Estimates for ideal, clean interfaces

Im-3m Ta(110) on Pm-3m NbRh3(111) | ML-r2SCAN+rVV10 | work of separation per unit area 5.35 J m⁻²
film of rhombohedral NaTmS₂(0001) on orthorhombic Ag₂SO₄(111) | ML-r2SCAN+rVV10 | work of separation per unit area 1.05 J m⁻²
film of cubic La₂Zr₂O₇(110) on cubic HfPdSn(110) | ML-r2SCAN+rVV10 | work of separation per unit area 1.28 J m⁻²
film of TaN(101̄1) (P6̄m2) on cubic GaAs(110) | ML-r2SCAN+rVV10 (remark: this method failed a lab check: work of separation) | work of separation per unit area 2.69 J m⁻²
Pm-3m ScPd3(100) on Cmcm Pd3S(001) | ML-r2SCAN+rVV10 | work of separation per unit area 2.96 J m⁻²
film of rhombohedral Sr₃P₂O₈(0001) on orthorhombic CsS(010) | ML-r2SCAN+rVV10 | work of separation per unit area 0.27 J m⁻²
film of cubic ZrRh₃(111) on cubic SrPd₂(111) | ML-r2SCAN+rVV10 | work of separation per unit area 2.91 J m⁻²
C2/m Ni3Sn4(100) on I4/mmm Sr3Ti2O7(001) | ML-r2SCAN+rVV10 (remark: this method failed a lab check: work of separation) | work of separation per unit area 1.52 J m⁻²
CoAl(110) on Ca-ended CaSnO3(010) (orthorhombic perovskite structure) | ML-r2SCAN+rVV10 (remark: this method failed a lab check: a work of adhesion's change between two substrates) | interface separation energy 1.15 J m⁻²
Ag(001) on YAlO3(001) (orthorhombic perovskite structure) | ML-r2SCAN+rVV10 (remark: this method failed a lab check: a work of adhesion's change between two substrates) | interface separation energy 0.92 J m⁻²
film of hexagonal V₂GaC(0001) on cubic HfMo₂(110) | ML-r2SCAN+rVV10 | work of separation per unit area 4.78 J m⁻²
film of orthorhombic CuTe(001) on hexagonal ZnS(101̄0) [4H polytype] | ML-r2SCAN+rVV10 (remark: this method failed a lab check: work of separation) | work of separation per unit area 0.26 J m⁻²